{"formula": "AlO₉Sm₃W", "sg": "No. 126", "xc": "ML-HSE", "refractive index (RI)": 2.02}
{"formula": "BaO₄Zn₃", "sg": "No. 4", "xc": "ML-HSE", "refractive index (RI)": 1.92}
{"formula": "Mg₄MoO₅S₈Se₂", "sg": "No. 49", "xc": "ML-HSE", "refractive index (RI)": 2.07}
{"formula": "C₄CaMg₃O₁₂", "sg": "No. 146", "xc": "ML-HSE", "refractive index (RI)": 1.605}
{"formula": "ZnS(HN)4", "sg": "P42/mcm", "xc": "ML-HSE", "refractive index (RI)": 1.72}
{"formula": "La₄N₂OSe₂", "sg": "No. 12", "xc": "ML-r²SCAN", "refractive index (RI)": 2.54}
{"formula": "CsNi2S3", "sg": "P-3m1", "xc": "ML-r2SCAN and r2SCAN+rVV10", "refractive index (RI)": 2.96}
{"formula": "Ga₂Mo₄S₁₃", "sg": "No. 157", "xc": "ML-r²SCAN", "refractive index (RI)": 2.86}
{"formula": "HoTe₃Y", "sg": "No. 40", "xc": "ML-r2SCAN and r2SCAN+rVV10", "refractive index (RI)": 2.90}
{"formula": "BaO₃Zn₂", "sg": "No. 71", "xc": "ML-r2SCANh, of the electrons alone, at long wavelengths", "refractive index (RI)": 2.03}
{"formula": "Al5As3S3", "sg": "Pmm2", "xc": "ML-r²SCAN", "refractive index (RI)": 2.49}
{"formula": "BaO₅Sr₄", "sg": "No. 194", "xc": "ML-HSE06, of the electrons alone, at long wavelengths", "refractive index (RI)": 1.86}
{"formula": "MnO₆SeTe", "sg": "No. 2", "xc": "ML-r2SCAN+U and HSE06", "refractive index (RI)": 2.16}
{"formula": "AlH₁₇C₁₁N₂", "sg": "No. 14", "xc": "ML-HSE", "refractive index (RI)": 1.629}
{"formula": "Gd₂O₄Sr", "sg": "No. 62", "xc": "ML-HSE06, on the structure from r2SCAN+U, of the electrons alone, at long wavelengths", "refractive index (RI)": 1.96}
{"formula": "CsF₆Tl₂Y", "sg": "No. 148", "xc": "ML-r²SCAN", "refractive index (RI)": 1.594}
{"formula": "Ca₂O₅Te", "sg": "No. 11", "xc": "ML-r2SCAN, of the electrons alone, at long wavelengths", "refractive index (RI)": 1.85}
{"formula": "SrCu2(BS3)2", "sg": "I-42m", "xc": "ML-HSE", "refractive index (RI)": 2.34}
{"formula": "MgCrAlSSe3", "sg": "P1", "xc": "ML-HSE", "refractive index (RI)": 2.50}
{"formula": "AlBO3", "sg": "R-3c", "xc": "ML-r2SCAN, of the electrons alone, at long wavelengths", "refractive index (RI)": 1.75}
{"formula": "BaGdMo₃O₁₂Rb", "sg": "No. 9", "xc": "ML-HSE06, on the structure from r2SCAN+U, of the electrons alone, at long wavelengths", "refractive index (RI)": 1.81}
{"formula": "K2Pb2Si2O7", "sg": "P-3m1", "xc": "ML-HSE", "refractive index (RI)": 1.80}
{"formula": "AsBrCo₂O₄", "sg": "No. 11", "xc": "ML-r2SCAN+U and HSE06", "refractive index (RI)": 1.90}
{"formula": "CdMg₂S₄Se₂Sr₃", "sg": "No. 4", "xc": "ML-r2SCAN and r2SCAN+rVV10", "refractive index (RI)": 2.15}
{"formula": "NaCa₂C₃H", "sg": "No. 127", "xc": "ML-r²SCAN", "refractive index (RI)": 2.35}
{"formula": "HgLi₂SnTe₄", "sg": "No. 2", "xc": "ML-HSE", "refractive index (RI)": 2.72}
{"formula": "Au₂Ba₄CaO₈", "sg": "No. 139", "xc": "ML-r²SCAN", "refractive index (RI)": 2.14}
{"formula": "Rb2ZnO2", "sg": "Ibam", "xc": "ML-HSE", "refractive index (RI)": 1.73}
{"formula": "Ba3TiO5", "sg": "P1", "xc": "ML-HSE", "refractive index (RI)": 1.89}
{"formula": "Cu₃S₂TaTe₂", "sg": "No. 35", "xc": "ML-r2SCAN and r2SCAN+rVV10", "refractive index (RI)": 2.69}
{"formula": "Zn₂NF (zinc nitride fluoride)", "sg": "No. 166", "xc": "ML-HSE", "refractive index (RI)": 1.98}
{"formula": "BeP₂O₆ (beryllium metaphosphate)", "sg": "No. 12", "xc": "ML-r2SCAN+U, of the electrons alone, at long wavelengths", "refractive index (RI)": 1.562}